Task: estimate the ML-HSE06 + SOC result for In0.375Al0.625P0.9375Sb0.0625/Ge on Ge(110) (remark: this method failed a lab check).
Answer: conduction band lineup (Ge measured from In0.375Al0.625P0.9375Sb0.0625) -0.05 eV

Q: What does ML-HSE06 + SOC give for the interface of In0.6875Al0.3125As0.9375Sb0.0625 with In0.75Ga0.25As0.625Sb0.375, coherently strained to (001)-oriented InP (remark: this method failed a lab check)?
A: The conduction band lineup (In0.75Ga0.25As0.625Sb0.375 measured from In0.6875Al0.3125As0.9375Sb0.0625) is -0.17 eV.

Q: What does ML-HSE06 + SOC give for the interface of CdSe0.5S0.5 with In0.0625Al0.6875Ga0.25Sb, coherently strained to (001)-oriented InAs (remark: this method failed a lab check)?
A: The conduction band lineup (In0.0625Al0.6875Ga0.25Sb measured from CdS0.5Se0.5) is 1.18 eV.

Q: What does ML-HSE06 + SOC give for InSb/Cd0.75Mg0.25Te on CdTe(001) (remark: this method failed a lab check)?
A: The conduction band lineup (Cd0.75Mg0.25Te measured from InSb) is 0.65 eV.

Q: What does ML-HSE06 + SOC give for the interface of Cd0.75Zn0.25Se with Al0.3125Ga0.6875P0.125Sb0.875, coherently strained to (001)-oriented InP (remark: this method failed a lab check)?
A: The conduction band lineup (Al0.3125Ga0.6875P0.125Sb0.875 measured from Zn0.25Cd0.75Se) is 0.94 eV.

Task: estimate the ML-HSE06 + SOC result for the interface of GaSb0.8125As0.1875 with Al0.75In0.25Sb, coherently strained to (110)-oriented GaSb (remark: this method failed a lab check).
Answer: conduction band lineup (In0.25Al0.75Sb measured from GaAs0.1875Sb0.8125) 0.69 eV

Task: estimate the ML-HSE06 + SOC result for Si0.9375Ge0.0625/Al0.1875Ga0.8125As on GaAs(110) (remark: this method failed a lab check).
Answer: conduction band lineup (Al0.1875Ga0.8125As measured from Si0.9375Ge0.0625) 0.50 eV

Q: What does ML-HSE06 + SOC give for Hg0.3125Cd0.6875Te/Hg0.3125Mg0.6875Se0.3125Te0.6875 on ZnTe(001) (remark: this method failed a lab check)?
A: The conduction band lineup (Hg0.3125Mg0.6875Se0.3125Te0.6875 measured from Hg0.3125Cd0.6875Te) is 0.28 eV.

Q: What does ML-HSE06 + SOC give for Al0.375Ga0.625P0.0625Sb0.9375/InAs0.4375P0.5625 on Zn0.52Cd0.48Se(001) (remark: this method failed a lab check)?
A: The conduction band lineup (InAs0.4375P0.5625 measured from Al0.375Ga0.625P0.0625Sb0.9375) is -0.84 eV.

Q: What does ML-HSE06 + SOC give for the interface of Ga0.9375Al0.0625Sb with AlSb, coherently strained to (001)-oriented In0.25Ga0.75Sb (remark: this method failed a lab check)?
A: The conduction band lineup (AlSb measured from Al0.0625Ga0.9375Sb) is 0.55 eV.

Task: estimate the ML-HSE06 + SOC result for ZnSe0.125Te0.875/GaSb on ZnSe0.125Te0.875(001) (remark: this method failed a lab check).
Answer: conduction band lineup (GaSb measured from ZnSe0.125Te0.875) -0.38 eV

Q: What does ML-HSE06 + SOC give for the interface of InP0.6875As0.3125 with Al0.3125In0.6875P, coherently strained to (001)-oriented AlAs0.75Sb0.25 (remark: this method failed a lab check)?
A: The conduction band lineup (In0.6875Al0.3125P measured from InAs0.3125P0.6875) is 0.60 eV.